A fitted model's guesses for known or invented materials.

Task: estimate the ML-r²SCAN result for a (301) slab of AsCsLi2S4 [I-42m, #121].
Answer: γ_surf 0.28 J/m2

Q: What does ML-r²SCAN give for a (111) slab of K2Na2O13Sm4Ta2 [C2/c, #15] (remark: 4f levels left out)?
A: The ionization potential (IP) is 4.72 eV.

Q: What does ML-r²SCAN give for Ac2BaZn2 [R3, #146]?
A: The αV/3 at 300 K is 16.4 ×10⁻⁶ K⁻¹.

Q: What does ML-GGA-PBEsol give for the (010) surface of Cu5O4(AsO4)2 [P-1]?
A: The ionization potential (IP) is 7.05 eV.

Task: estimate the ML-r²SCAN+rVV10 result for monolayer ZrNCl on Cu(100).
Answer: ideal work of separation (unrelaxed) 0.44 J/m2

Task: estimate the ML model of the study of adsorption in HSE06+D4 (starting from r²SCAN's structures) result for the (0001) surface of Co2GaGe2 [P-3m1].
Answer: CO adsorption energy (HSE06+D4) -1.31 eV

Task: estimate the ML-r²SCAN result for SrCuAs2O7 [P21/c] (at 300 K).
Answer: κL (isotopically pure) 2.59 W m⁻¹ K⁻¹

Q: What does ML-r²SCAN+rVV10 with HSE06 band edges give for Y3Ge4(001)/tricalcium tungstate (001) (remark: this method failed a lab check)?
A: The n-type Schottky barrier is 0.50 eV.

Task: estimate the ML-r²SCAN result for a (111) slab of Ac2KTe [Fm-3m, #225].
Answer: γ_surf 0.35 J/m2

Task: estimate the ML-r²SCAN+rVV10 with HSE06 band edges result for a C substitutional on Sb (C_Sb) in AsCa3Sb [P63/mmc, #194] (remark: further charges may be stable).
Answer: (0/1-) defect level above the top of the valence band 0.46 eV

Q: What does ML-r²SCAN give for Ag2BiO6U [P21/c, #14]?
A: The formation energy from the elements is -1.68 eV atom⁻¹.

Q: What does ML-r²SCANh give for Ac3Ga3In2O12 [Ia-3d, #230] (remark: without LO-TO splitting)?
A: The highest Γ-point phonon frequency is 686 cm^-1.